Surrogate-model predictions

surrogate r2SCAN+rVV10 predicts that a HfRu(110)/BaSe(100) stack (remark: this method failed a lab check: work of separation) has a work of separation per unit area of 1.35 J/m^2.
surrogate r2SCAN+rVV10 gives a ZrTe(10-11)/Sn(100) stack a work of separation per unit area of 1.76 J/m^2.
surrogate r2SCAN+rVV10 predicts that Bi(0001) on a Ni2Si(101) (Co2Si structure) substrate (remark: this method has passed no lab check, and failed one on pairs that react) has an interface separation energy of 1.48 J/m^2.
surrogate r2SCAN+rVV10 predicts that a TiGa3(112)/BiGaO3(010) stack (remark: this method failed a lab check: work of separation) has a work of separation per unit area of 0.57 J/m^2.
surrogate r2SCAN+rVV10 gives I41md TaP(001) on Pm-3m KMgH3(110) (remark: this method failed a lab check: work of separation) a work of separation per unit area of 2.52 J/m^2.
surrogate r2SCAN+rVV10 predicts that a hexagonal NbN(10-11)/NiAl(110) stack has a work of separation per unit area of 3.34 J/m^2.
surrogate r2SCAN+rVV10 gives a Ta(111)/Ge4As2Te7(0001) stack (remark: this method failed a lab check: work of separation) a work of separation per unit area of 3.35 J/m^2.
surrogate r2SCAN+rVV10 predicts that a Ti5Se4(110)/RbTmO2(10-11) stack (remark: this method failed a lab check: work of separation) has a work of separation per unit area of 1.05 J/m^2.
surrogate r2SCAN+rVV10 gives R-3m Sb(0001) on Im-3m Ir3Ge7(110) a work of separation per unit area of 1.13 J/m^2.
surrogate r2SCAN+rVV10 gives Im-3m Na(111) on R-3m PdCoO2(01-12) a work of separation per unit area of 1.55 J/m^2.
surrogate r2SCAN+rVV10 gives a TaAs(103)/FeSn(20-21) stack a work of separation per unit area of 1.75 J/m^2.
surrogate r2SCAN+rVV10 gives an ε-GaSe(0001)/MgO2H2(0001) stack a work of separation per unit area of 0.22 J/m^2.
surrogate r2SCAN+rVV10 gives a CoSi(110)/Rh(110) stack a work of separation per unit area of 4.71 J/m^2.
surrogate r2SCAN+rVV10 gives Zr(0001) on a VC(001) (rock salt structure) substrate (remark: this method has passed no lab check, and failed one on pairs that react) an interface separation energy of 4.07 J/m^2.
surrogate r2SCAN+rVV10 gives P63/mmc Nb2AlC(0001) on R-3m TlBiS2(0001) (remark: this method failed a lab check: work of separation) a work of separation per unit area of 1.07 J/m^2.
surrogate r2SCAN+rVV10 gives an YCu5(11-21)/HoRh(111) stack a work of separation per unit area of 3.22 J/m^2.